Neural-network predictions for materials that may not exist (not first-principles results).

FeNbPt (space group Imma) by ML-DFT-r2SCAN -> g(E$_{F}$) 0.9 per eV per atom
AuMoTa (space group P2$_{1}$/m) by ML-DFT-r2SCAN -> reflectivity at 550 nm 56 %
Sc2Pd5Au3 (space group P4/mmm) by ML-r²SCAN+rVV10 -> atomic volume 16 Å³/atom
Cu$_{4}$Ga$_{3}$MgY$_{2}$ (space group P$\bar{4}$m2) by ML-DFT-r2SCAN -> absorption cross section per unit volume of a small sphere in water from 700 to 1350 nm 3.9 μm²/μm³
film of platinum (111) [Fm$\bar{3}$m] on calcium scandate (100) [Pnma] by ML-r²SCAN+rVV10 -> interfacial dipole 2.3 eV
MgAg4As6 (space group I-42m) by ML-DFT-r2SCAN -> imaginary dielectric function ε$_{2}$ (interband only) at 0.5 eV 37
GaTa$_{2}$V$_{3}$ (space group P6$_{3}$/mmc) by ML-DFT-r2SCAN -> density of states at the Fermi level 1.1 per eV per atom
Cr$_{2}$MgO$_{21}$SiSn$_{7}$ (space group C2/c) by ML-DFT-r2SCAN -> maximum on-site magnetic moment 1.7 μB
amorphous Zn58Ga15Ag16W11 oxide by ML-r²SCAN with HSE06's shift (remark: a learned potential made the glass; this method failed a lab check) -> refractive index at 633 nm 2.07
Zn2Fe(SbO4)2 (space group P-1) by ML-r²SCAN+U -> ZPE 66 meV per atom
Al$_{6}$Fe$_{4}$Mn$_{3}$Nb$_{2}$O$_{25}$ (space group P1) by ML-PBEsol+U -> maximum effective transverse piezoelectric stress constant of a clamped thin film 0.7 C/m2
Cl$_{2}$HgO$_{6}$ (space group P2$_{1}$) by ML-r²SCAN+rVV10 -> net magnetization 0.00 μ_B/atom